Machine-learning estimates for possibly hypothetical materials

Compound & Space group & Theory & Result \\
\hline
AgPdSc4Zn2 & R-3m & ML-DFT (r2SCAN) & stiffness coefficient c12 68 GPa \\
Al0.25Ga0.75As0.5P0.5–Sn0.0625Si0.9375 heterointerface grown on Si0.75Ge0.25(001) & - & ML-HSE06 + spin-orbit coupling & predicted bandgap of the first layer 1.7 eV \\
barium selenide (100) with a tetragonal lead titanate (100) overlayer & - & ML-r2SCAN+rVV10 with HSE06 band edges & conduction band lineup (film measured from the substrate) -0.9 eV \\
ScZn2GaCo28 & P4/mmm & ML-DFT (r2SCAN) & (ρλ)_max (worst transport axis) 15 ×10⁻¹⁶ Ω m² \\
Ca3Cl2O4Si & P21/c & ML-hybrid DFT (HSE06) & predicted band-gap energy (incl. SOC) 6.4 eV \\
AgRh3Sc4 & P4/mmm & ML-DFT (r2SCAN) & B/G 2.5 \\
In2S2Te & Cc & ML-r2SCAN+rVV10 & predicted SOC-corrected minimum direct gap 1.5 eV \\
V2Rh3Ir3 & Amm2 & ML-DFT (r2SCAN) & mean ε2 over 800–2500 nm (interband only, no Drude term) 47 \\
InO8P2Ru & R-3 & ML-DFT (r2SCAN) & predicted smallest valence-to-conduction band separation at the same k-point 0.6 eV \\
SnZn8 & Pmma & ML-DFT (r2SCAN) & LSPR quality factor −ε′/ε″ (λ = 633 nm) 1.4 \\
Al2CaO6 & P-31m & ML-DFT (r2SCAN) & effective mass of conduction electrons within the a–b plane 4 m0 \\
AlInLa16Ru4 & C2/m & ML-DFT (r2SCAN) & elastic anisotropy index Aᵁ 0.5 \\
Sr2Ga5Au3 & Ibam & ML-DFT (r2SCAN) & ε2 at 5 eV excluding the intraband (Drude) term 5.4 \\
Au(111) on ThO2(110) (fluorite structure) & - & ML-r2SCAN+rVV10 & metal–substrate distance 2.8 Å \\
InSe3Sn & P-31m & ML-r2SCAN+rVV10 & cohesive energy per atom with spin-orbit coupling (SOC) 3.2 eV atom⁻¹ \\
NiSi15Zr48 & P1 & ML-DFT (r2SCAN) & cohesive energy per atom 6.0 eV atom⁻¹ \\